Estimates for ideal, clean interfaces

[ML-r2SCAN+rVV10] BN (0001) (layered boron nitride type) covered by Pt₃Sn (111) (remark: this method failed its lab check): interfacial cleavage energy = 0.44 J/m2
[ML-r2SCAN+rVV10] anti-rutile-type Ti₂N (111) covered by Na (110) (remark: this method has passed no lab check, and failed one on pairs that react): interfacial cleavage energy = 0.98 J/m2